# A fitted model's guesses for known or invented materials

When RbGa3Te4 (P2/m) is calculated with ML-r2SCAN+rVV10, the mh is 0.66 mₑ. When Mg3HfTi2N6 (C2/m) is calculated with ML-r²SCAN, the mh is 0.59 mₑ. We ran ML-r2SCAN+rVV10, without spin-orbit coupling, averaged at 300 K, over all directions on KP3Br4 (Pm, no. 6) and found that its direction-averaged hole mass is 1.71 mₑ. When Rb5AuBi2 (P63) is calculated with ML-r2SCAN+rVV10, the mh is 2.63 mₑ. We ran ML-r2SCAN+rVV10 on GaSiSe3 (R-3) and found that its mh is 0.92 mₑ. When HfMgZnSiN4 (P1) is calculated with ML-HSE06 with spin-orbit coupling where it matters, averaged at 300 K, over all directions, the direction-averaged hole mass from HSE06 is 1.70 mₑ. When Li8TeCl6 (Fm-3m) is calculated with ML-r2SCAN+rVV10, the mh is 1.37 mₑ. When CsI (Pm-3m, no. 221) is calculated with ML-r2SCAN+rVV10, the mh is 1.25 mₑ.